Estimated by a model fitted to DFT

We ran estimated HSE06 on the (Cu_i–Ti_Hf) defect complex in orthorhombic hafnium oxide (HfO2) (Pca2_1) and found that its binding energy (positive if bound) for Ti_Hf′′ + Cu_i′ -> (Ti_Hf-Cu_i)′′′ is 0.23 eV.
When the (Zn_C–As_Si) defect complex in 4H-silicon carbide is calculated with ML-HSE06, the binding energy (positive if bound) for As_Si^• + Zn_C^× -> (As_Si-Zn_C)^• is 0.86 eV.